# Estimates from a network trained on simulations (not first-principles results)

1. V₃Mo₂B₆ (Cmmm): ML-r²SCAN L* 77.2
2. Ta20Ga9CoCu8Ir3 (C2/m): ML-r²SCAN theoretical density 14.0 g/cc
3. CdZn₄S₅ (P3m1): ML-r²SCAN+rVV10 band-gap shift per unit pressure 38 meV/GPa
4. Ti2Rh6H (Fm-3m): ML-r²SCAN R at the reflectance dip 58.5 %
5. BiO(NO3) (Aem2): ML-r²SCAN Young's modulus E 53 GPa
6. Zn3RuN3 (Cmcm): ML-r²SCAN elastic stiffness C12 102 GPa
7. AgB₃P₂Te₂ (P-4m2), at 300 K: ML-r²SCAN+rVV10 median MFP of heat-carrying phonons 17.5 nm
8. Ca₃La₃As₂ (R-3m): ML-r²SCAN+rVV10 magnetic moment 0.060 μB per atom